{"compound": "Sr4In6O13 (1 1 1)", "space_group": "Iba2", "system": "from the bulk band edges", "method": "ML-DFT-r2SCAN", "ionization potential [eV]": 4.91}
{"compound": "Y2Sc4CrGe2Te14", "space_group": "P2_1", "method": "ML-r²SCAN+rVV10", "predicted band gap [eV]": 0.00}
{"compound": "CoSn2/Si(001) metal-semiconductor junction, with segregated Se", "method": "ML-r²SCAN with HSE06 band edges", "remark": "this method failed a lab check", "electron barrier [eV]": 0.45}
{"compound": "AgMg2InO4 (1 0 0)", "space_group": "I-42m", "method": "ML-r²SCAN+rVV10", "ionization potential [eV]": 5.42}
{"compound": "BeSe(111)A on top of AgGaS2(110)", "method": "ML-r²SCAN+rVV10", "remark": "this method failed a lab check", "work of separation [J/m²]": 0.88}
{"compound": "amorphous 63.3SiO2-25.6ZnO-11.1K2O (mol%)", "method": "ML-r²SCAN+rVV10", "remark": "a learned potential made the glass", "density [g/cm³]": 2.71}
{"compound": "K2Ag2SrCl6", "space_group": "P-1", "method": "ML-r²SCAN+rVV10", "bulk modulus [GPa]": 21.1}
{"compound": "LaReO4(SnO3)", "space_group": "P2_1/c", "method": "ML-r²SCAN+rVV10", "formation energy [eV per atom]": -2.36}
{"compound": "Ca2AuN (0 1 0)", "space_group": "Cmcm", "method": "ML-DFT-r2SCAN", "surface energy [J/m²]": 0.66}
{"compound": "film of TiN(001) on NaTaO3(001) (orthorhombic perovskite structure)", "method": "ML-r²SCAN+rVV10", "remark": "this method failed a lab check", "work of separation [J/m²]": 1.22}
{"compound": "CoNiGe2", "space_group": "Cmcm", "system": "(010) surface", "method": "ML-DFT-r2SCAN", "surface energy [J/m²]": 1.47}
{"compound": "amorphous 31.9Al2O3-61.1SiO2-6.9La2O3 (mol%)", "method": "ML-DFT-r2SCAN", "remark": "a learned potential made the glass", "predicted gap with tail states [eV]": 4.27}
{"compound": "FrY(CO3)2", "space_group": "C2/c", "method": "ML-DFT-r2SCAN", "hole mass [m_e]": 4.0}
{"compound": "Cu6ZnGa", "space_group": "P4/mmm", "method": "ML-DFT-r2SCAN", "shear modulus [GPa]": 47.1}
{"compound": "AlSi2P", "space_group": "P-1", "method": "ML-DFT-r2SCAN", "mean lattice thermal conductivity with one isotope of each element at 300 K by the Boltzmann equation in r2SCAN [W/(m K)]": 47}
{"compound": "β-Ga2O3/β-(Al0.75Ga0.25)2O3 heterojunction on β-Ga2O3(010)", "method": "an ML model of a dielectric-dependent hybrid with spin–orbit coupling", "remark": "this method failed a lab check", "hole barrier from the first layer into the second [eV]": 0.13}
{"compound": "a-Ge25Te25Se50", "method": "an ML model of a learned potential", "density [g/cm³]": 4.41}
{"compound": "RbMnBeP2", "space_group": "P4_2/mmc", "method": "ML-DFT-r2SCAN", "shear modulus [GPa]": 25.3}
{"compound": "WGe2/Si(110) metal-semiconductor junction, with segregated Al", "method": "ML-r²SCAN with HSE06 band edges", "remark": "this method failed a lab check", "electron barrier [eV]": 0.54}
{"compound": "NiSe", "space_group": "P4_2/mmc", "method": "ML-DFT-r2SCAN", "mean lattice thermal conductivity with one isotope of each element at 300 K by the Boltzmann equation in r2SCAN [W/(m K)]": 18.3}
{"compound": "amorphous As36B26Al21Ti17 oxide", "method": "ML-DFT-r2SCAN", "remark": "a learned potential made the glass", "static dielectric constant": 7.6}
{"compound": "RuO(SeO4)", "space_group": "C2/c", "method": "ML-r²SCAN and HSE06", "static dielectric constant": 21.9}
{"compound": "RaCrSe3", "space_group": "P6_3/mmc", "method": "ML-DFT-HSE06", "predicted band gap [eV]": 0.00}
{"compound": "ZnCdS (Zn fraction 0.375)/In0.375Al0.0625Ga0.5625As0.625P0.375 heterojunction on GaAs(001)", "method": "ML-HSE06 with spin–orbit coupling", "remark": "this method failed a lab check", "hole barrier from the first layer into the second [eV]": -1.35}